Estimated by a model fitted to DFT

Compound, Symmetry, System, Theory, Migration energy [eV]
SnO2, P42/mnm, "interstitial hydrogen diffusion, rutile, charge -1", ML-r2SCAN, 0.72